formula & space group & case & functional & remark & result \\
\hline
Ba3Ga2HfO8 & P-3m1 & - & ML-DFT (r2SCAN) & - & bulk modulus B 108 GPa \\
CrCdKCl6 & No. 163 & - & ML-hybrid DFT (HSE06) & - & predicted energy band gap 4.21 eV \\
GaAs0.125Sb0.875/AlSb, strained to In0.375Al0.4375Ga0.1875Sb (001) & - & - & ML-HSE06 + SOC & this method failed a lab check & valence band offset ΔEv (positive if lower in AlSb) 0.50 eV \\
La3Se4/Ge(110) interface & - & - & ML-r2SCAN with HSE06 band edges & this method failed a lab check & Schottky barrier to the conduction band 0.47 eV \\
Sc(0001) on WO3(001) (monoclinic tungsten trioxide structure) & - & - & ML-r2SCAN+rVV10 & this method failed a lab check & interface separation energy 4.36 J m⁻² \\
Ni20Ti3N6 & No. 225 & - & ML-DFT (r2SCAN) & - & bulk modulus B 240 GPa \\
P-62m NaO(0001) grown on Pbcn MgNb2O6(100) & - & - & ML-r2SCAN+rVV10 with HSE06 band edges & - & valence band offset ΔEv (positive if lower in MgNb2O6) 2.22 eV \\
TaSnAgO5 & No. 15 & - & ML-DFT (r2SCAN) & without LO-TO splitting & highest optical phonon frequency at Γ 882 cm^-1 \\
Zn8N8H16ClI7 & No. 1 & - & ML-DFT (r2SCAN) & - & formation enthalpy -0.53 eV per atom \\
InAlN2 & Pmc21 & Si on N's site & ML-hybrid DFT (HSE06) & further charges may be stable & charge-state transition level (0/-1) referenced to the VBM 2.00 eV \\
amorphous Si0.39Sc0.25Al0.18Y0.18O1.7 & - & - & ML-DFT (r2SCAN) & a learned potential made the glass & formation energy E_f -3.31 eV per atom \\
SnCsP & No. 62 & (2 1 0) slab & ML-DFT (r2SCAN) & - & ionization potential 3.56 eV \\